Output of a DFT surrogate (not first-principles results)

ML-r²SCAN gives Sr₄Ge₂SeS₇ [P2₁, #4] a T_Debye of 265 K.
ML-r²SCAN predicts that ScAs₃O₉ [C2/c, #15] has a T_Debye of 401 K.
ML-r²SCAN predicts that ScRu₂AsGe [I4mm, #107] has a T_Debye of 388 K.
ML-r²SCAN predicts that Y₃Mg₂Sn [P3̄m1, #164] has a T_Debye of 283 K.
ML-r²SCAN predicts that Mn₂₁In₁₄Co₄Ni₁₈Pt [Cm, #8] has a T_Debye of 344 K.
ML-r²SCAN gives Sr3Sn2Si2 [Immm] a T_Debye of 264 K.
ML-r²SCAN predicts that Sr₂ZnHgTe₂S₂ [P2₁/c, #14] has a T_Debye of 202 K.
ML-r²SCAN predicts that Sc₄NCu [Cmmm, #65] has a T_Debye of 468 K.
ML-r²SCAN gives Sn4As4Se3S4O [P-1] a T_Debye of 173 K.
ML-r²SCAN gives Ti₃Si₂Ge₂ [C2/m, #12] a T_Debye of 517 K.
ML-r2SCAN+rVV10 predicts that Ra₆Zn₆ZrS₁₄ [I4/mcm, #140] has a T_Debye of 254 K.
ML-r²SCAN predicts that La₈GaSb₅ [I4̄, #82] has a T_Debye of 215 K.
ML-r²SCAN predicts that Ca₅Sm₂Ir [R3̄m, #166] has a T_Debye of 168 K.
ML-r²SCAN gives Lu2Cr4Pt2B [I4/mmm] a T_Debye of 330 K.
ML-r2SCAN+rVV10 gives Sr2MnSb2 [Pnma] a T_Debye of 223 K.
ML-r²SCAN predicts that Ca3Li3Sb2As [P-62m] has a T_Debye of 360 K.
ML-r²SCAN gives CaPt [P63/mmc] a T_Debye of 226 K.
ML-r²SCAN gives TiAl₆Ni₁₀Hg₃ [I4̄m2, #119] a T_Debye of 334 K.
ML-r²SCAN gives Y₈AsP₃S₄ [R3̄m, #166] a T_Debye of 424 K.
ML-r²SCAN predicts that SrPt2O4 [P-1] has a T_Debye of 332 K.
ML-r²SCAN gives Lu₃ScCr₆Se₂₄ [Fddd, #70] a T_Debye of 215 K.
ML-r2SCAN+rVV10 gives Bi(BrO₃)₃ [R3̄, #148] a T_Debye of 224 K.
ML-r2SCAN+U gives VAsO₂ [C2/m, #12] a T_Debye of 483 K.
ML-r2SCAN+U predicts that Mg₅VTe₆ [C2/m, #12] has a T_Debye of 289 K.